Output of a DFT surrogate for materials that may not exist (not simulated directly).

* PtCo2(AsO4)2 (I41cd), neutral O vacancy, O-rich: ML-r²SCAN+U defect formation energy 2.25 eV